Ni3VAsS3 (space group R3m, rhombohedral) by ML-r2SCAN => Drude plasma energy (maximum over directions) 2.01 eV